Estimates for ideal, clean interfaces

surrogate r²SCAN+rVV10 predicts that RhTe (10-10) [P6$_{3}$/mmc] with a NiB (010) [Cmcm] overlayer has a W$_{sep}$ of 1.2 J m⁻².